* a-Al<sub>0.82</sub>In<sub>0.18</sub>O<sub>1.5</sub>: ML-r2SCAN+rVV10 (remark: a learned potential made the glass) material density 3.95 g cm⁻³
* a-Tl<sub>0.9</sub>Al<sub>0.1</sub>O<sub>1.5</sub>/4H-SiC: ML-r2SCAN with hybrid band edges (remark: a learned potential made the glass; this method failed a lab check) CBO (Tl<sub>0.9</sub>Al<sub>0.1</sub>O<sub>1.5</sub> minus 4H-SiC) -0.86 eV
* orthorhombic Al<sub>2</sub>Co<sub>2</sub>Bi<sub>6</sub>Pt<sub>3</sub> in F222, (001) surface plane: ML-RPBE DFT (RPBE) adsorption energy for H* -0.02 eV
* monoclinic Zn<sub>2</sub>AuF<sub>5</sub> in C2/c: ML-DFT-r2SCAN modulus of rigidity (G) 23.0 GPa
* Sn(101)–1L-MoSSe (S side down) interface: ML-r2SCAN+rVV10 unrelaxed work of separation W<sub>sep</sub> 0.41 J/m^2
* monoclinic Ag<sub>2</sub>CdGeTe<sub>3</sub>Se in Cm, point defect I<sub>Se</sub>, in the growth limit that most favours this defect: ML-r2SCAN+rVV10 with HSE06 band edges (remark: further charges may be stable) midgap formation energy 1.17 eV
* monoclinic ScZrC in P2<sub>1</sub>/c: ML-DFT-r2SCAN modulus of rigidity (G) 66 GPa
* orthorhombic BiInTe<sub>3</sub> in Pnma, (001) surface plane: ML-r2SCAN+rVV10 valence band maximum below the vacuum level 5.37 eV
* a-Ge<sub>0.3</sub>Te<sub>0.11</sub>Se<sub>0.59</sub>: ML-DFT-r2SCAN (remark: a learned potential made the glass) static dielectric constant 9.5
* tetragonal ThRuSi<sub>3</sub> in I4mm: ML-DFT-r2SCAN modulus of rigidity (G) 73 GPa
* Sr(001) on TiSi-ended Ti5Si3(10−11) (Mn5Si3 structure): ML-r2SCAN+rVV10 (remark: this method failed a lab check) work of separation (WoS) 1.60 J/m^2
* hexagonal Nd<sub>3</sub>Mg<sub>3</sub>AgCd<sub>2</sub> in P-62m: ML-DFT-r2SCAN bulk modulus 50.5 GPa
* monoclinic Ta<sub>2</sub>V<sub>3</sub>Se<sub>2</sub>Br<sub>5</sub>O<sub>7</sub> in C2/m: ML-r2SCAN+U Drude plasma energy ħΩ_p 1.12 eV
* Ag(111)/SnO<sub>2</sub>(100) (rutile type) stack: ML-r2SCAN+rVV10 with HSE06 band edges n-type barrier height -0.56 eV
* Na(110)/Al<sub>2</sub>O<sub>3</sub>(100) (β-gallia structure) stack: ML-r2SCAN+rVV10 with HSE06 band edges n-type barrier height 1.17 eV
* cubic YAu<sub>2</sub> in Fd-3m: ML-DFT-r2SCAN bulk modulus 113 GPa